Machine-learning estimates, not calculations

Q: What does surrogate r²SCAN+rVV10 give for P-3m1 SrZn2As2(10-11) on Pm-3m CsPbBr3(100)?
A: The W_sep is 0.57 J m-2.

Task: estimate the surrogate r²SCAN+rVV10 result for Im-3m Nb(100) on F-43m BAs(100) (remark: this method failed a lab check: work of separation).
Answer: W_sep 4.31 J m-2

Q: What does surrogate r²SCAN+rVV10 give for P63/mmc PtSb(10-11) on Fm-3m NaCl(100) (remark: this method failed a lab check: work of separation)?
A: The W_sep is 0.42 J m-2.

Task: estimate the surrogate r²SCAN+rVV10 result for Fm-3m Ac(110) on I4/mcm Pt3Ge(112).
Answer: W_sep 3.94 J m-2

Task: estimate the surrogate r²SCAN+rVV10 result for Fm-3m Cu(111) on P63/mmc VP(10-10).
Answer: W_sep 2.68 J m-2

Q: What does surrogate r²SCAN+rVV10 give for Ba₃GeO (010) on a BaI₂ (100) substrate?
A: The W_sep is 0.55 J m-2.

Q: What does surrogate r²SCAN+rVV10 give for Tb₂O₂Te (103) on an InAs (110) substrate?
A: The W_sep is 0.57 J m-2.

Q: What does surrogate r²SCAN+rVV10 give for SrMnO₃ (111) on a hexagonal GaN (101̄0) substrate?
A: The W_sep is 2.17 J m-2.

Q: What does surrogate r²SCAN+rVV10 give for Pm-3m LaZn(110) on Fm-3m Co(100)?
A: The W_sep is 3.06 J m-2.

Task: estimate the surrogate r²SCAN+rVV10 result for ZrB₂ (101̄1) on a hexagonal Co (101̄0) substrate.
Answer: W_sep 3.67 J m-2

Q: What does surrogate r²SCAN+rVV10 give for P63/mcm Sc5Si3(0001) on P63/m Si3N4(0001) (remark: this method failed a lab check: work of separation)?
A: The W_sep is 4.06 J m-2.

Task: estimate the surrogate r²SCAN+rVV10 result for Li (100) on a Th (111) substrate.
Answer: W_sep 1.24 J m-2

Task: estimate the surrogate r²SCAN+rVV10 result for R-3c LaAlO3(10-14) on Cmc21 Ca3Ti2O7(100).
Answer: W_sep 0.85 J m-2

Q: What does surrogate r²SCAN+rVV10 give for Mo₃Te₄ (101̄1) on a Nb₃Pt (100) substrate?
A: The W_sep is 2.55 J m-2.

Task: estimate the surrogate r²SCAN+rVV10 result for Ta₂C (011̄1) on a Ba₃SnO (100) substrate.
Answer: W_sep 2 J m-2

Task: estimate the surrogate r²SCAN+rVV10 result for TiSb₂ (101) on a Pt₂Si (101) substrate.
Answer: W_sep 2.14 J m-2

Task: estimate the surrogate r²SCAN+rVV10 result for t-ZrO₂ (001) on a PrSF (001) substrate.
Answer: W_sep 0.82 J m-2

Q: What does surrogate r²SCAN+rVV10 give for hexagonal NbN (101̄1) on a LaPb₃ (110) substrate?
A: The W_sep is 2.17 J m-2.

Task: estimate the surrogate r²SCAN+rVV10 result for CoSn (101̄0) on a Bi₂GeO₅ (110) substrate (remark: this method failed a lab check: work of separation).
Answer: W_sep 1.43 J m-2

Task: estimate the surrogate r²SCAN+rVV10 result for Lu₂WO₆ (101) on a ferroelectric orthorhombic HfO₂ (110) substrate.
Answer: W_sep 2.48 J m-2

Q: What does surrogate r²SCAN+rVV10 give for Pm-3m TlBr(110) on Pnma NdRhO3(001)?
A: The W_sep is 1.04 J m-2.

Q: What does surrogate r²SCAN+rVV10 give for PdCu₃ (111) on a CuMnAs (001) substrate?
A: The W_sep is 3.32 J m-2.

Task: estimate the surrogate r²SCAN+rVV10 result for the interface between Cu (001) and LaAlO₃ (101̄0) (remark: this method failed a lab check: a work of adhesion's change between two substrates).
Answer: W_sep 1.01 J m-2

Q: What does surrogate r²SCAN+rVV10 give for P3121 IrGe4(0001) on P63mc GaN(0001)B (remark: this method failed a lab check: work of separation)?
A: The W_sep is 2.91 J m-2.